# Output of a DFT surrogate (not first-principles results)

Sr2Fe4NiP3 (space group P-4m2) / ML-DFT (r2SCAN) / unscreened Drude plasma energy 2.04 eV
Y6SbTe2Se3 (space group C2/m) / ML-r2SCAN+rVV10 / unscreened Drude plasma energy 3.24 eV
Al3Mg12Zr (space group P4/mmm) / ML-DFT (r2SCAN) / unscreened Drude plasma energy 4.56 eV
Hf24Ni35Au5 (space group R-3m) / ML-DFT (r2SCAN) / unscreened Drude plasma energy 2.24 eV
Au3TaV4 (space group Immm) / ML-DFT (r2SCAN) / unscreened Drude plasma energy 2.66 eV
AuC6B2 (space group P6/mmm) / ML-DFT (r2SCAN) / unscreened Drude plasma energy 4.46 eV
TiFeCoGe (space group F-43m) / ML-DFT (r2SCAN) / unscreened Drude plasma energy 3.49 eV
Y2MgRh4Ge3 (space group P-4m2) / ML-DFT (r2SCAN) / unscreened Drude plasma energy 3.96 eV